# Machine-learning estimates for known or invented materials (not calculations)

Cu(001) deposited on CaTiO3(100) | ML-r²SCAN+rVV10 (remark: this method failed a lab check) | contact angle (CA) 118 deg
RuAl(110) on SrMoO4(001) (scheelite structure) | ML-r²SCAN+rVV10 (remark: this method failed a lab check) | contact angle (CA) 130 deg
Re(0001) deposited on CoSi2(111) | ML-r²SCAN+rVV10 (remark: this method failed a lab check) | contact angle (CA) 70 deg
CuZn(110) deposited on MgF2(110) | ML-r²SCAN+rVV10 (remark: this method failed a lab check) | contact angle (CA) 134 deg
NiAl(110) on MoN(10−11) (δ-MoN structure) | ML-r²SCAN+rVV10 (remark: this method failed a lab check) | contact angle (CA) 59 deg
Pb(111) deposited on MgCO3(10−14) | ML-r²SCAN+rVV10 (remark: this method failed a lab check) | contact angle (CA) 111 deg
Cu3Au(111) on Si3N4(10−10) (α-silicon nitride structure) | ML-r²SCAN+rVV10 (remark: this method failed a lab check) | contact angle (CA) 85 deg
Rh(111) deposited on ReB2(10−10) | ML-r²SCAN+rVV10 (remark: this method failed a lab check) | contact angle (CA) 17 deg
Ca(111) deposited on TaN-terminated tungsten carbide-structured TaN(10−11) | ML-r²SCAN+rVV10 (remark: this method failed a lab check) | contact angle (CA) 0 deg
Rh(001) deposited on Ru-terminated RuSi(111) | ML-r²SCAN+rVV10 (remark: this method failed a lab check) | contact angle (CA) 61 deg
Sr(001) on AlF3(01−12) (rhombohedral trifluoride structure) | ML-r²SCAN+rVV10 (remark: this method failed a lab check) | contact angle (CA) 16 deg
Li(110) deposited on YF3(010) | ML-r²SCAN+rVV10 (remark: this method failed a lab check) | contact angle (CA) 89 deg
Zr(0001) deposited on Zr-terminated SrZrO3(101) | ML-r²SCAN+rVV10 (remark: this method failed a lab check) | contact angle (CA) 88 deg
Ru(0001) deposited on W5Si3(101) | ML-r²SCAN+rVV10 (remark: this method failed a lab check) | contact angle (CA) 61 deg
Co(0001) deposited on Zr-terminated Zr2SnC(0001) | ML-r²SCAN+rVV10 (remark: this method failed a lab check) | contact angle (CA) 42 deg
Mo(110) deposited on O-terminated PtCoO2(0001) | ML-r²SCAN+rVV10 (remark: this method failed a lab check) | contact angle (CA) 67 deg
TiAl(101) deposited on Al-terminated Ta2AlC(0001) | ML-r²SCAN+rVV10 (remark: this method failed a lab check) | contact angle (CA) 51 deg
Ta(110) deposited on PtCoO2(01−12) | ML-r²SCAN+rVV10 (remark: this method failed a lab check) | contact angle (CA) 64 deg
Pd(001) deposited on rutile-structured GeO2(100) | ML-r²SCAN+rVV10 (remark: this method failed a lab check) | contact angle (CA) 126 deg
Zn(0001) on YF3(001) (β-YF3 structure) | ML-r²SCAN+rVV10 (remark: this method failed a lab check) | contact angle (CA) 103 deg
Rh(111) deposited on CaTiO3(100) | ML-r²SCAN+rVV10 (remark: this method failed a lab check) | contact angle (CA) 123 deg
Co(0001) deposited on Mo-terminated Mo2B(001) | ML-r²SCAN+rVV10 (remark: this method failed a lab check) | contact angle (CA) 14 deg
TiAl(101) deposited on Ta-terminated Ta2N(0001) | ML-r²SCAN+rVV10 (remark: this method failed a lab check) | contact angle (CA) 0 deg
Rh(111) deposited on B-terminated W2B(001) | ML-r²SCAN+rVV10 (remark: this method failed a lab check) | contact angle (CA) 30 deg